Estimates, from a fitted model

# ML-estimated hardness [HV]; ML-estimated shear modulus μ [gigapascals]; ML-estimated melting point T_m [K]; ML-estimated atomic volume [Å³]
Se2N2O | 137 8 428 18.2
silver phosphide (Ag3P) | 190 25 953 17.5
Ta0.82Mo0.18C (tantalum molybdenum carbide) (No. 225) | 2083 210 3635 10.8
Y3Ag2I11 (yttrium silver iodide) | 87 8.0 908 39
DyMn2Si2 | 562 78 1905 15.9
SiAg3S4 | 149 14 1080 21
intermetallic CrCuPt2 | 322 90 1628 13.8
CsSmSb2Se7 | 131 12 976 31
Au2B (gold boride) | 366 33 1104 14.0
intermetallic CaGa5Co | 400 48 1082 17.5
As1.93Cu0.07Se3 | 67 13 642 26
Mn2.66Rh4.5Ni0.5B2 | 747 90 1599 12.0
PdAsRh | 278 53 1404 14.6
YHfGe (yttrium hafnium germanide) | 456 52 2307 22
Eu0.9Ce0.1 | 26.0 9 1064 46
TbNi3C | 595 61 1538 12.6
LaAgF4 (lanthanum silver fluoride) | 195 25 1145 15.3
TiAlSi (titanium aluminum silicide) | 749 80 1779 15.1
ZrGe | 818 75 2258 18.6
Gd(Rh2B)6 | 971 90 1846 12.3
WN0.8648Nb0.0752 | 2137 170 2435 10.9
Cs3RbLaBr7 (cesium rubidium lanthanum bromide) | 46.3 6.2 970 43
Sc0.15Y0.85H1.9 (scandium yttrium hydride) | 417 57 1510 11.6
TaSi | 1398 110 2389 15.1
Sr2Zr7Te16 | 226 21 1570 30
SrSmCuS2.8Se0.2 | 288 33 1528 22
CeP6 (cerium phosphide) (No. 221) | 560 32 1243 20
intermetallic RbGa13 | 331 27 560 21
Ti0.04W0.96C (titanium tungsten carbide) | 2990 280 3260 10.5
P63/mmc CaFe3C2 | 946 74 1587 11.8
intermetallic DyIrSn | 518 51 2019 21
Tl2Bi2SnS6 | 60 18 899 27